# Learned estimates of DFT results for possibly hypothetical materials

* Cs3Cd2Br2F5 in I4/mmm: ML-r2SCAN+rVV10 formation energy with SOC -2.47 eV/atom